Calculated results with some random noise added

When vacancy-assisted C on O sites (with V_O) [0] in GeO2 [P42/mnm] (rutile, unpaired electrons: 2) is calculated with approximate r2SCAN (remark: In HSE06 the form with 0 unpaired electrons is 0.08 eV lower, and its own barrier is 2.84 eV), the migration energy (in all three dimensions) is 2.89 eV. When migration of interstitial potassium in SiC [P63mc] (4H, charge +1) is calculated with approximate r2SCAN (remark: r2SCAN's barrier changed by -0.42 eV from the smaller supercell to the larger, so it may not be converged in the cell's size; At the highest saddle the closed shell isn't the lowest electronic state), the energy barrier for diffusion (excluding formation) (within the (0 0 1) plane) is 1.97 eV. When Ga on Zn moving with a neighbouring V_Zn in the -1 charge state in ZnS [F-43m] (zinc-blende) is calculated with approximate r2SCAN, the migration barrier (in all three dimensions) is 1.93 eV. When Au atom at an interstitial site with charge +1 in SnO [P4/nmm] (tetragonal) is calculated with approximate HSE06, the migration barrier (within the (0 0 1) plane) is 0.18 eV. We ran approximate r2SCAN on Ar atom at an interstitial site, q = 0 in bixbyite Y2O3 and found that its diffusion barrier (in all three dimensions) is 2.31 eV. When interstitially diffusing Ga [+1] in orthorhombic Si2N2O is calculated with approximate r2SCAN, the rate-limiting migration barrier (along [0 0 1]) is 0.6 eV. When diffusing Co interstitials carrying total charge 0 in MoS2 (bulk 2H, unpaired electrons: 1) is calculated with approximate r2SCAN, the diffusion barrier (within the (0 0 1) plane) is 0.67 eV. We ran approximate r2SCAN on migration of interstitial N in Y3Al5O12 [Ia-3d] (garnet, charge +3) and found that its hopping barrier for long-range diffusion (in all three dimensions) is 1.49 eV. We ran approximate r2SCAN on vacancy-assisted Pd on Mo sites (with V_Mo) in Mo (bcc) and found that its diffusion barrier (in all three dimensions) is 1.45 eV. We ran approximate r2SCAN meta-GGA on vanadium diffusing interstitially in corundum aluminum oxide [R-3c, #167] (q=+2, unpaired electrons: 3) and found that its migration barrier along [0 0 1] is 3.27 eV. We ran approximate r2SCAN on O(i)(0) in diamond and found that its kinetic barrier to long-range diffusion (in all three dimensions) is 3.44 eV. We ran approximate r2SCAN on interstitial S with charge -2 in wurtzite AlN (remark: r2SCAN's barrier changed by +0.35 eV from the smaller supercell to the larger, so it may not be converged in the cell's size) and found that its kinetic barrier to long-range diffusion (within the (0 0 1) plane) is 1.08 eV. When vacancy-mediated Zn_W (V_W partner) in W (bcc) is calculated with approximate r2SCAN, the energy barrier for diffusion (excluding formation) (in all three dimensions) is 1.98 eV. When interstitially diffusing Mn carrying total charge +3 in SrTiO3 [I4/mcm] (tetragonal, unpaired electrons: 4) is calculated with approximate r2SCAN, the rate-limiting migration barrier (in all three dimensions) is 1.57 eV. When interstitially diffusing Zr in the +2 charge state in GaN [P63mc] (wurtzite) is calculated with approximate r2SCAN, the migration barrier (within the (0 0 1) plane) is 1.9 eV. We ran approximate r2SCAN on vacancy-assisted S on O sites (with V_O) in charge state 0 in La2O3 (hexagonal) (remark: At the highest saddle the closed shell isn't the lowest electronic state; In r2SCAN a state with 2 unpaired electrons is lower at the lowest form or the saddle, and no path was calculated in it) and found that its activation energy for migration (within the (0 0 1) plane) is 1.88 eV.